tetragonal La$_5$Sc$_5$InCuSi$_4$ (space group #140)
functional: ML-DFT (r2SCAN)
remark: without LO-TO splitting
ω$_{max}$(Γ): 291 cm-1

rhombohedral Li$_6$YSb$_3$ (space group #166)
functional: ML-DFT (r2SCAN)
ε(0): 24.9

trigonal NiPtIn$_2$ (02$\bar{2}$1) (space group #164)
functional: ML-DFT (r2SCAN)
surface formation energy: 1.18 J/m²

P4$_2$/mnm GeO$_2$(110)/Fm$\bar{3}$m BaO(100) heterojunction
functional: ML-r2SCAN+rVV10 with HSE06 band edges
ΔE$_v$ (film relative to the substrate): -3.21 eV